crystal, method, specific interface energy γi [J m-2]
NiSi2 on 6H-SiC(0001), ML-DFT (r2SCAN), 1.57
Ta2Si/BeTe(001) Schottky contact, ML-DFT (r2SCAN), 1.65